Machine-learning estimates for materials that may not exist (not simulated directly).

YTmAs in P4/nmm; ML-r²SCAN+rVV10 (remark: 4f levels left out); predicted band gap with SOC: 0.00 eV
HTaOSe in Aem2; ML-HSE; predicted band gap with SOC: 1.99 eV
ordered Ta$_{0.5}$Nb$_{0.5}$Mo$_7$ in Cmmm; ML-r²SCAN; predicted band gap with SOC: 0.00 eV
Li$_2$Ni$_2$PdO$_6$ in C2/m; ML-r²SCAN+U; predicted band gap with SOC: 0.73 eV
MnIrSb in Pnma; ML-r²SCAN; predicted band gap with SOC: 0.00 eV
In$_4$Ga$_2$Bi in Cmmm; ML-r²SCAN; predicted band gap with SOC: 0.00 eV
Be$_4$AsTe$_2$I in I$\bar{4}$2m; ML-HSE; predicted band gap with SOC: 2.38 eV
NbZn2Mo3O10 in C2; ML-r²SCANh; predicted band gap with SOC: 1.44 eV
Sr$_4$Mg$_{20}$InGa$_2$ in P$\bar{6}$; ML-r²SCAN; predicted band gap with SOC: 0.00 eV
Hf$_2$NiAu$_2$SnGa$_2$ in P$\bar{4}$m2; ML-r²SCAN; predicted band gap with SOC: 0.00 eV
Mg$_2$Pt$_2$Zn in Immm; ML-r²SCAN; predicted band gap with SOC: 0.00 eV
MgSeF6 in P21/c; ML-HSE; predicted band gap with SOC: 6.02 eV
CaYGaSi$_3$Ir$_4$ in I$\bar{4}$2d; ML-r²SCAN; predicted band gap with SOC: 0.00 eV
C$_6$H$_{14}$N$_4$O$_2$ in C2/c; ML-HSE; predicted band gap with SOC: 6.51 eV
PtGeNb in P2$_1$/c; ML-HSE; predicted band gap with SOC: 0.00 eV
BaMo$_2$O$_6$F$_2$ in P2$_1$/c; ML-HSE; predicted band gap with SOC: 4.53 eV